Approximate values: calculated results with some random noise added.

For the VBO (InSe − HfSeS) of HfSeS on InSe (remark: this method failed a lab check: barrier for holes), approximate r2SCAN+rVV10 with HSE06 band edges yields -0.3 eV.
Checked the approximate r2SCAN+rVV10 with HSE06 band edges VBO (Mo0.25W0.75Se2 − WSTe) for WSTe on Mo0.25W0.75Se2 (remark: this method failed a lab check: barrier for holes) and got -0.1 eV.
Our approximate r2SCAN+rVV10 with HSE06 band edges estimate of the VBO (WSeS − PtSSe) for the 2D heterostructure PtSSe/tungsten sulfoselenide (remark: this method failed a lab check: barrier for holes) is 0.53 eV.
The approximate r2SCAN+rVV10 with HSE06 band edges prediction for the VBO (TeO2 − In2Se3-oct) of the 2D heterostructure In2Se3-oct/tellurium dioxide (remark: this method failed a lab check: barrier for holes) is 0.31 eV.
The predicted VBO (WSe2 − MgBr2) for MgBr2 on WSe2 (remark: this method failed a lab check: barrier for holes), using approximate r2SCAN+rVV10 with HSE06 band edges, is 3.7 eV.
The value we adopt for the approximate r2SCAN+rVV10 with HSE06 band edges VBO (WTeSe − MoSTe) of the 2D heterostructure MoSTe/WTeSe (remark: this method failed a lab check: barrier for holes) is -0.35 eV.
Note that the approximate r2SCAN+rVV10 with HSE06 band edges VBO (MoS2 − GeI2) for GeI2 on MoS2 (remark: this method failed a lab check: barrier for holes) is about -0.16 eV.
The approximate r2SCAN+rVV10 with HSE06 band edges value of the VBO (SnS2 − Bi2Te2S) for the 2D heterostructure Bi2Te2S/tin disulfide (remark: this method failed a lab check: barrier for holes) is -1.2 eV.
The VBO (HfS2 − WSSe) for the 2D heterostructure WSSe/hafnium disulfide (remark: this method failed a lab check: barrier for holes), according to approximate r2SCAN+rVV10 with HSE06 band edges, is about -1.58 eV.
Using approximate r2SCAN+rVV10 with HSE06 band edges, we find that the VBO (Mo0.25W0.75Te2 − PbO) for the 2D heterostructure lead(II) oxide/MoxW1−xTe2 (x = 0.25) (remark: this method failed a lab check: barrier for holes) is 0.77 eV.
For the VBO (BiTeBr − BiBrTe) for the 2D heterostructure BiBrTe/bismuth tellurobromide (remark: this method failed a lab check: barrier for holes), the approximate r2SCAN+rVV10 with HSE06 band edges value is -0.71 eV.
The predicted VBO (HfSe2 − PtSTe) for the 2D heterostructure PtSTe/hafnium diselenide (remark: this method failed a lab check: barrier for holes), using approximate r2SCAN+rVV10 with HSE06 band edges, is -0.92 eV.
The table lists the approximate r2SCAN+rVV10 with HSE06 band edges VBO (HfS2 − ZrSSe) for the 2D heterostructure ZrSSe/hafnium disulfide (remark: this method failed a lab check: barrier for holes) as -0.5 eV.
